ML estimates for known or invented materials:

At the ML model of a dielectric-dependent hybrid + spin-orbit coupling level, the K₀.₅Ag₀.₅NbO₃/KTaO₃ heterojunction, (001) orientation, at the in-plane lattice constant of BiScO₃ (remark: this method failed a lab check) shows a hole barrier from the first layer into the second of 0.4 eV.
At the ML-r2SCAN with HSE06 band edges level, Eu_Cd in Cd₃TeS₂ (Cc, No. 9) (remark: further charges may be stable) shows a transition level above valence band (+1/0) of 0.5 eV.
According to ML-HSE06 hybrid DFT, Na₂Ge₇ (P3̄m1, No. 164) has a predicted band gap of 0.2 eV.
According to ML-r2SCAN meta-GGA, Mg₂Ag₉Sn (P4/mmm, No. 123) has an energy of formation of -0.1 eV/atom.
According to ML-r2SCAN meta-GGA, Th₂PdMg (Pm, No. 6) has a predicted band gap of 0.0 eV.
According to ML-r2SCAN+rVV10, Zr5Bi3 (P63/mcm) has a plasma frequency of 2.6 eV.
At the ML-r2SCAN+rVV10 with HSE06 band edges level, Sn_As in Ba(AsF₆)₂ (P1, No. 1) (at the allowed chemical potentials that minimize its formation energy) (remark: further charges may be stable) shows a formation energy with Fermi level in mid gap of 0.9 eV.
At the ML-r2SCAN meta-GGA level, the (110) surface of TiGeO4 (Pnc2) shows a surface energy of 1.1 J/m2.